Estimates, from a fitted model

For each compound: ML-estimated highest optical phonon frequency [cm^-1]; ML-estimated melting temperature [K]
Cs2RhC2 1856, 1081
NbNiTe4 (niobium nickel telluride) 259, 1286
K3V2I9 (potassium vanadium iodide) 241, 741
Cr2ErClSe4 285, 1437
MgP2Zn2 318, 1458
titanic sulfate 1335, 839
NaFePt6O8 662, 1474
SrHf2C2N6 1998, 1750
fluorine 1108, 78.0
PCoMoO7 1241, 1204
VFeBi0.6Sm0.4PbO6 771, 1341
ZrNi2P2 (zirconium nickel phosphide) 452, 1724
Gd4Cu3O10 (gadolinium copper oxide) 587, 1807
Ca1.52Mn0.48GeO4 828, 1696
Hf3SiO2 524, 2437
potassium tetrahydridozincate 1490, 630
PbS2 471, 1021
La2B7Os3 835, 2339
GaTe8As4 (F-43m) 211, 664
K2MnH9 (potassium manganese hydride) 1955, 597
In2AlSbO7 855, 1909
ZnV2S2.4Te3.6 385, 1106
P2S9 640, 478
SrS3O10 (P21/c) 1361, 630
PrPdSe4 (praseodymium palladium selenide) 250, 1312
La2Pd2O7 (lanthanum palladium oxide) (Fd-3m) 644, 1794
Rb3Sn11S7 (rubidium tin sulfide) 269, 830
CdClF (P4/nmm) 329, 1017
PH4ClO4 3367, 450
MnSb4P 280, 825
TlCd3InB4O12 1245, 1432
NdCoO2.8656N0.1194 739, 1780